Provenance: each value below was estimated by a machine-learned model emulating the named method, and none was calculated or measured. Some random noise has been added.

Modelling a cluster of four B substituted next to a vacancy in germanium after capturing the Zr_i defect with surrogate HSE06, one finds that the interstitial detachment energy (cost of moving the added interstitial far from the cluster, all species neutral) is 4.74 eV.
Estimated association energy for neutral pair from neutral constituents (energy cost of separating the pair) for a substitutional Ta impurity at the Ga site paired with the Sb vacancy (Ta(Ga)–V(Sb)) in gallium antimonide (surrogate HSE06): 1.7 eV.
With surrogate HSE06, the binding energy of the complex (energy cost of separating the pair) for neutral defects for Sn replacing Zr adjacent to the Ti interstitial in monoclinic zirconium(IV) oxide is about 1.8 eV.
The surrogate HSE06 data give the pairing energy for neutral pair from neutral constituents (energy cost of separating the pair) for the Si–Li complex (Si_{Te}–Li_{Zn}) in zincblende ZnTe as about 0.3 eV.
Note on a Nb–Zr defect pair (Nb(i)–Zr(i)) in zinc blende AlAs: binding energy E_b (neutral defects, energy cost of separating the pair) with surrogate HSE06 is 1.6 eV.
Note that the surrogate r²SCAN+rVV10 relaxed work of separation (impurity left on the energetically preferred surface) for Sr(111) deposited over 1.62 ML of B on W2B(101) (CuAl2 type) (remark: this method has passed no lab check, and failed one on pairs that react) is 2.82 J/m2.
The surrogate r2SCAN prediction for the relaxed work of separation (cost per unit area of detaching the film, with the impurity on the more favourable face) of the Mo(110)/ZrC(110) (rock salt type) interface with P at a dose of 1.1e15 cm^-2 (remark: not checked against measurements) is about 2.85 J/m2.
In the surrogate r2SCAN description of the Al-on-Si substitution at the junction of ZrVSi and Si(110) (remark: an idealized interface), the best-site segregation energy is -1.7 eV.
We consider a film of Na(110) on Sn-terminated Zr2SnC(0001) (211 MAX type) with Al at an areal density of 12.2 nm^-2 at the interface (remark: not checked against measurements), for which the surrogate r2SCAN relaxed work of separation (cost per unit area of detaching the film, with the impurity on the more favourable face) is about 0.9 J/m2.
Method: surrogate HSE06; property: pair binding energy (isolated defects minus complex) for neutral pair from neutral constituents; structure: a pair made of a chromium substitutional and carbon in an interstitial position in diamond cubic Si (No. 227); value: 2.9 eV.
For a nitrogen–arsenic defect pair (N_i–As_O) in o-hafnium oxide (Pca21), the E_bind for neutral defects (positive means attraction) at the surrogate HSE06 level of theory is 3.0 eV.
Result for Cr(i)-B(Si) in zinc-blende SiGe (an ordered alloy), surrogate HSE06 level, E_bind (energy released on pairing) for neutral pair from neutral constituents: 1.37 eV.
For the Bi(0001)/Ta2C(01-12) (anti-CdI2 type) interface after the addition of S at 6.6 atoms per nm² (remark: this method has passed no lab check, and failed one on pairs that react), surrogate r²SCAN+rVV10 gives the relaxed work of separation (impurity left on the energetically preferred surface) as 0.50 J/m2.
Surrogate HSE06 predicts the attachment energy (one extra neutral interstitial joining a neutral cluster, positive if bound) for diamond-cubic Ge (Fd-3m) containing the N interstitial attached to the vacancy-centred SV cluster to be 3.0 eV.
[surrogate HSE06] The association energy for neutral defects (positive = bound) for the Br-Re pair (Br_Ge–Re_Si) in zinc-blende Si0.5Ge0.5 (ordered arrangement of the alloy atoms) is 2.09 eV.
As for Bi(0001) deposited over Zr at 1.50 monolayer coverage on In2O3(110) (bixbyite structure) (remark: this method failed a lab check: a work of adhesion's change between two substrates), the relaxed interfacial work of separation with surrogate r²SCAN+rVV10 comes out at 1.3 J/m2.
We report the surrogate r2SCAN relaxed adhesion energy (work per area to split the interface, minimized over which surface keeps the impurity) for the interface between Pt(001) and HfSiO4(100) (zircon type) containing O at an areal density of 4.3 nm^-2 (remark: not checked against measurements) as 1.0 J/m2.
